# Approximate values from a learned model for possibly hypothetical materials

orthorhombic RaGe4I2Cl8 (I212121, No. 24) was studied in ML-HSE06, where its predicted bandgap energy equals 3.36 eV.

monoclinic MgCaLiSiN3 (C2/m, No. 12) was studied in ML-HSE06, where its predicted bandgap energy equals 4.21 eV.

Within ML-HSE06, orthorhombic Sr2Rb2BrF5 (Pmc21, No. 26) is found to have a predicted bandgap energy of 6.35 eV.

Within ML-HSEsol, orthorhombic Al2InTc3Si3 (Pmmn, No. 59) is found to have a predicted bandgap energy of 0.81 eV.

Within ML-HSE06, orthorhombic In2Te2Se (Imm2, No. 44) is found to have a predicted bandgap energy of 1.54 eV.

Within ML-HSE06, monoclinic calcium selenite (P21, No. 4) is found to have a predicted bandgap energy of 5.62 eV.

Within ML-HSE06, Np2C2Se (C2/m) is found to have a predicted bandgap energy of 0.00 eV.

Within ML-HSE06, monoclinic BiCo2PaCs2O9 (C2, No. 5) is found to have a predicted bandgap energy of 2.48 eV.

Within ML-HSE06, In7Ga24BN32 (P-43m) is found to have a predicted bandgap energy of 2.21 eV.

triclinic AuSe2Br2 (P-1, No. 2) was studied in ML-HSE06, where its predicted bandgap energy equals 0.97 eV.

Li2Sn4B9N9S8 (P3m1) was studied in ML-HSE06, where its predicted bandgap energy equals 1.13 eV.

triclinic V2La2BaO3N4 (P-1, No. 2) was studied in ML-HSE06, where its predicted bandgap energy equals 2.78 eV.

tetragonal Zn4RuSr2Ge3 (P-4m2, No. 115) was studied in ML-HSE06, where its predicted bandgap energy equals 0.00 eV.

Within ML-HSE06, C22H25NO5S (P1) is found to have a predicted bandgap energy of 4.33 eV.

triclinic In4Sc4O11 (P1, No. 1) was studied in ML-DD-r2SCANH with spin-orbit coupling, where its predicted bandgap energy equals 3.07 eV.

Within ML-HSE06, trigonal TaTiAlO6 (P-31c, No. 163) is found to have a predicted bandgap energy of 4.09 eV.

Within ML-GW (G₀W₀@r2SCAN), tetragonal AlZrCu2Se4 (I-42m, No. 121) is found to have a predicted bandgap energy of 0.61 eV.

Co2WF8 (P-1) was studied in ML-HSE06, where its predicted bandgap energy equals 2.32 eV.

Within ML-HSE06, triclinic Mn15PdP32 (P1, No. 1) is found to have a predicted bandgap energy of 0.04 eV.

trigonal RaDy2TePbO9 (P312, No. 149) was studied in ML-HSE06 (remark: 4f levels left out), where its predicted bandgap energy equals 3.43 eV.

Within ML-HSE06, rhombohedral Hf3SrC2N2 (R-3m, No. 166) is found to have a predicted bandgap energy of 0.00 eV.

monoclinic YLiS2 (P2/m, No. 10) was studied in ML-HSE06, where its predicted bandgap energy equals 2.78 eV.

Within ML-HSE06, Li3Ba2MnSi2O8 (Cm) is found to have a predicted bandgap energy of 3.11 eV.

cubic ThNaRb2Cl6 (Fm-3m, No. 225) was studied in ML-HSE06, where its predicted bandgap energy equals 1.60 eV.

Within ML-HSE06, tetragonal PtZnMgO4 (P4122, No. 91) is found to have a predicted bandgap energy of 3.54 eV.

Ca2CeNb2N6 (C2) was studied in ML-HSE06, where its predicted bandgap energy equals 2.38 eV.

Within ML-HSE06, MgMnCoAs2 (P312) is found to have a predicted bandgap energy of 0.00 eV.

SrV2CdAs2O12 (P-31c) was studied in ML-GW (G₀W₀@HSE06), where its predicted bandgap energy equals 4.11 eV.

Within ML-HSE06, orthorhombic K6TeCl4 (Cmcm, No. 63) is found to have a predicted bandgap energy of 2.51 eV.

monoclinic Pb4Te2SeS (P2/m, No. 10) was studied in ML-HSE06, where its predicted bandgap energy equals 0.73 eV.

Within ML-G0W0 with spin-orbit coupling, hexagonal Mo3W3Cs2Te3S3 (P-6, No. 174) is found to have a predicted bandgap energy of 0.39 eV.

Within ML-HSE06, triclinic BiGa7Gd8O24 (P-1, No. 2) is found to have a predicted bandgap energy of 4.55 eV.